Estimates, from a fitted model

# ML-estimated formation enthalpy per atom [eV/atom]; ML-estimated modulus of rigidity [GPa]; ML-estimated melting temperature T_m [K]; ML-estimated Debye temperature [K]; ML-estimated volume per atom V₀ [Å³]
Rb3SmBr6 is -2.11 6.2 1000 125 40.3
NiP2O6 is -2.20 51 1300 557 11.40
Ti2Rh is -0.55 48 1800 362 15.39
Fe2InLi2Cl11 is -1.38 10 630 216 23.2
Ca5La is -0.02 9 970 202 43.3
Ru2BiZn3S9 is -0.61 30 1200 288 19.50
ZnBiS2Br is -0.71 19 970 195 24.0
TaTiBiO6 is -2.64 67 1600 395 12.86